Properties predicted by machine learning for real and hypothetical materials (not calculations)

| formula | symmetry | case | functional | remark | result |
|---|---|---|---|---|---|
| CuAu(101)/YVO4(100) interface | - | - | ML-r²SCAN+rVV10 | this method failed a lab check | work of separation 0.6 J/m² |
| Si0.8125Ge0.0625Sn0.125/SiSn (12.5% Sn) heterostructure, coherently strained to (001)-oriented Si0.75Ge0.25 | - | - | ML-HSE06 + SOC | this method failed a lab check | electron barrier from the first layer into the second 0.0 eV |
| monolayer HfSe2 on IrTe2 | - | - | ML-r²SCAN+rVV10 | - | unrelaxed work of separation 0.3 J/m² |
| SrY2Si2S8 | Cc | vacancy on the S sublattice | ML-r²SCAN+rVV10 with HSE06 band edges | further charges may be stable | transition level above valence band (0/-1) 3.3 eV |
| Ru5Si3(010) deposited on ErNiSb(110) | - | - | ML-r²SCAN+rVV10 | this method failed a lab check | work of separation 3.2 J/m² |
| Re(0001)/Sr-terminated SrSnO3(010) interface | - | - | ML-r²SCAN+rVV10 with HSE06 band edges | - | electron barrier 0.1 eV |
| Nd3CuGeS7 | P63 | - | ML-r²SCAN | - | electronic permittivity 7.0 |
| Li(110)/corundum-structured Al2O3(11−20) interface | - | - | ML-r²SCAN+rVV10 with HSE06 band edges | - | electron barrier 2.3 eV |
| Zr2Bi | P63/mmc | - | ML-r²SCAN | - | shear modulus 40 GPa |
| Zr6O2N5 | C2221 | - | ML-HSE | - | estimated band gap 0.0 eV |
| SrZn9Al4(213) | I4/mcm | - | ML-r²SCAN | - | surface energy 1.0 J/m² |
| Ca2ZrSe4 | Pbam | - | ML-r²SCAN+rVV10 | - | hole mass 0.6 m_e |
| RhPb2/CdS(000-1) interface | - | - | ML-r²SCAN with HSE06 band edges | this method failed a lab check | electron barrier 0.5 eV |
| HfCuRhIn | F-43m | - | ML-r²SCAN | - | estimated band gap 0.0 eV |
| C19H15F3N2(010) | P-1 | - | ML-r²SCAN+rVV10 | - | ionization potential 5.3 eV |
| CdZn3Se4 | P-43m | Li on Zn's site, in the growth that favours it most | ML-r²SCAN with HSE06 band edges | further charges may be stable | formation energy with Fermi level in mid gap 0.1 eV |
| ThS2(001) grown on InPO4(011) | - | - | ML-r²SCAN+rVV10 with HSE06 band edges | - | valence offset (film less substrate) 2.4 eV |
| BL ScI3 | - | - | ML-r²SCAN+rVV10 | this method failed a lab check | work of separation 0.19 J/m² |
| NbNi3P2 | Pmc21 | - | ML-r²SCAN | - | plasma frequency 2.0 eV |
| Ba2Cr3Ag8Ru3 | Pmc21 | - | ML-r²SCAN | - | shear modulus 29 GPa |
| β-Al1.5In0.5O3/β-AlIn0.25Ga0.75O3 on β-AlGaO3(010) | - | - | an ML model of a dielectric-dependent hybrid + SOC | this method failed a lab check | electron barrier from the first layer into the second -0.2 eV |
| Tc3W in contact with a-ZrO2 | - | - | ML-r²SCAN | a learned potential made the glass | unrelaxed work of separation 2.8 J/m² |
| Cs8Zn3Sb4H2 | P2 | vacancy on the H sublattice | ML-DD-RSH-CAM | further charges may be stable | transition level above valence band (+1/0) 1.2 eV |
| melt-quenched amorphous ZnO-SnO2-WO3-Ga2O3 (molar ratio 40.4:28:28:3.6) | - | - | ML-r²SCAN+rVV10 | a learned potential made the glass | density 6.2 g/cm³ |
| BL InOCl | - | - | ML-r²SCAN+rVV10 | this method failed a lab check | work of separation 0.21 J/m² |
| Cu2Al(101) | I4/mmm | - | ML-RPBE | - | adsorption energy of OH by RPBE -0.6 eV |
| Cs7KIn4Sb12 | C2/m | - | ML-HSE | - | estimated band gap 1.4 eV |
| La3Y3Ga2S12 | Cmc21 | (110) surface | ML-r²SCAN | - | ionization potential 5.7 eV |
| Cu(111) deposited on AlB2-type YSi2(10-11) | - | - | ML-r²SCAN+rVV10 | this method failed a lab check | work of separation 2.5 J/m² |
| BaPd2S4 | P21/m | substitutional N impurity at the S site, at the allowed chemical potentials that minimize its formation energy | ML-r²SCAN with HSE06 band edges | further charges may be stable | formation energy with Fermi level in mid gap 3.0 eV |
| NbCu17Sn7Zn11Al12 | P3m1 | - | ML-r²SCAN | - | shear modulus 50 GPa |
| PB | P4/m | - | ML-r²SCANh | - | static permittivity 9 |